C2/m BaBiO3(111) on F-43m TaRuSb(110) / ML-r²SCAN+rVV10 with HSE06 band edges / valence offset (film less substrate) -0.47 eV
R-3m RbTbSe2(10-14) on F-43m CdS(100), fit 2 / ML-r²SCAN+rVV10 with HSE06 band edges (remark: 4f levels left out) / valence offset (film less substrate) 0.41 eV
P63/mmc InSe(0001) on I4/mmm Sr4Sb2O(001) / ML-r²SCAN+rVV10 with HSE06 band edges / valence offset (film less substrate) -1.28 eV
F-43m ZnSe(110) on C2/c Al2Ge2O7(100) / ML-r²SCAN+rVV10 with HSE06 band edges / valence offset (film less substrate) 2.54 eV
rhombohedral Fe2O3(10-11) covered by cubic MgS(100) / ML-r²SCAN+rVV10 with HSE06 band edges / valence offset (film less substrate) 0.82 eV
F-43m BAs(111)B on Pnma YAlO3(100) / ML-r²SCAN+rVV10 with HSE06 band edges / valence offset (film less substrate) 4.62 eV
Fm-3m K2SiF6(111) on R-3m TlErS2(0001) / ML-r²SCAN+rVV10 with HSE06 band edges (remark: 4f levels left out) / valence offset (film less substrate) -6.17 eV
tetragonal InGaP2(100) [zincblende (110)] covered by orthorhombic CaSc2O4(100) / ML-r²SCAN+rVV10 with HSE06 band edges / valence offset (film less substrate) -1.83 eV
P-4m2 AlInAs2(100) [zincblende (110)] on P21/c SrNb2O6(010), fit 2 / ML-r²SCAN+rVV10 with HSE06 band edges / valence offset (film less substrate) 3.64 eV
tetragonal CaHCl(001) covered by matlockite-type BaHBr(001) / ML-r²SCAN+rVV10 with HSE06 band edges / valence offset (film less substrate) 0.99 eV
orthorhombic perovskite YScO3(110) covered by orthorhombic PtGeSe(010) / ML-r²SCAN+rVV10 with HSE06 band edges / valence offset (film less substrate) 1.51 eV
orthorhombic SrCO3(100) covered by cubic IrP3(110) / ML-r²SCAN+rVV10 with HSE06 band edges / valence offset (film less substrate) 4.11 eV